Approximate values: calculated results with some random noise added.

For the association energy (Fermi energy at mid-gap, > 0 is attractive) for Cl on C's site next to interstitial C in 4H-SiC (P63mc) (remark: Cl_C–C_i(+1) has rearranged away from the named sites), the approximate DFT-HSE06 value is about 3.28 eV.
For the oxygen-sulfur pair (O$_\text{i}$–S$_\text{Ge}$) in Ge, the association energy (S$_\text{Ge}^{••}$ + O$_\text{i}^{×}$ ⇌ (S$_\text{Ge}$–O$_\text{i}$)$^{••}$, > 0 is attractive) at the approximate DFT-r2SCAN level of theory is -0.1 eV.
The approximate DFT-HSE06 number for the association energy (Fermi energy at mid-gap, > 0 is attractive) of the phosphorus-phosphorus pair (P$_\text{Si}$–P$_\text{C}$) in 4H-SiC is about -0.44 eV.
What does approximate PBE0 give for the association energy (Mg$_\text{Al}$′ + Zn$_\text{Al}$′ ⇌ (Mg$_\text{Al}$–Zn$_\text{Al}$)′′, > 0 is attractive) of the zinc-magnesium pair (Zn$_\text{Al}$–Mg$_\text{Al}$) in AlN? about -0.56 eV.
Applied to the hydrogen-vacancy pair (H$_\text{i}$–V$_\text{Y}$) in bixbyite Y$_2$O$_3$ (remark: the host may rearrange around v_Y–H_i(+1)), approximate DFT-HSE06 gives the association energy (V$_\text{Y}^{×}$ + H$_\text{i}^{•}$ ⇌ (V$_\text{Y}$–H$_\text{i}$)$^{•}$, > 0 is attractive) as about 0.92 eV.
The approximate DFT-r2SCAN association energy (Ca$_\text{Al}^{•}$ + Zr$_\text{Al}^{•}$ ⇌ (Ca$_\text{Al}$–Zr$_\text{Al}$)$^{••}$, > 0 is attractive) for Ca on Al's site next to Zr on Al's site in wurtzite AlN (P63mc) is about -0.3 eV.
With exchange and correlation described by approximate DFT-HSE06, the association energy (Hf$_\text{Ga}^{•}$ + V$_\text{Ga}$′′′ ⇌ (Hf$_\text{Ga}$–V$_\text{Ga}$)′′, > 0 is attractive) for Hf on Ga's site next to a vacancy of Ga in β-Ga2O3 (C2/m) (remark: Hf_Ga–v_Ga can rearrange into a lower defect; v_Ga can rearrange into a lower defect) is 1.88 eV.
For the vacancy-silicon pair (V$_\text{Sc}$–Si$_\text{Sc}$) in bixbyite Sc$_2$O$_3$, approximate DFT-HSE06 gives the association energy (Si$_\text{Sc}$′ + V$_\text{Sc}$′′′ ⇌ (Si$_\text{Sc}$–V$_\text{Sc}$)′′′′, > 0 is attractive) as about -0.03 eV.
Turning to the silicon-lanthanum pair (Si$_\text{Hf}$–La$_\text{Hf}$) in zircon-type HfSiO$_4$ (remark: the host may rearrange around Si_Hf(+2)), the approximate DFT-HSE06 association energy (La$_\text{Hf}^{×}$ + Si$_\text{Hf}^{••}$ ⇌ (La$_\text{Hf}$–Si$_\text{Hf}$)$^{••}$, > 0 is attractive) amounts to about 1.15 eV.
For the magnesium-arsenic pair (Mg$_\text{Si}$–As$_\text{Si}$) in 4H-SiC (P6$_3$mc, #186), approximate DFT-HSE06 gives the association energy (As$_\text{Si}^{•}$ + Mg$_\text{Si}$′′ ⇌ (As$_\text{Si}$–Mg$_\text{Si}$)′, > 0 is attractive) as about 1.19 eV.
For the association energy (C$_\text{Si}^{×}$ + F$_\text{C}$′ + 2 e⁻ ⇌ (C$_\text{Si}$–F$_\text{C}$)′′′, > 0 is attractive) for the fluorine-carbon pair (F$_\text{C}$–C$_\text{Si}$) in 4H-SiC, the approximate DFT-HSE06 value is 2.59 eV.
Going by approximate DFT-HSE06, the association energy (H$_\text{i}$′ + N$_\text{i}$′′′ ⇌ (H$_\text{i}$–N$_\text{i}$)′′′′, > 0 is attractive) for the nitrogen-hydrogen pair (N$_\text{i}$–H$_\text{i}$) in monoclinic HfO$_2$ (remark: the host may rearrange around H_i–N_i(-4); H_i–N_i(-4) may not be converged; H_i–N_i can rearrange into a lower defect; N_i(-3) can rearrange into a lower defect; the host may rearrange around N_i(-3); N_i can rearrange into a lower defect) should be -0.10 eV.
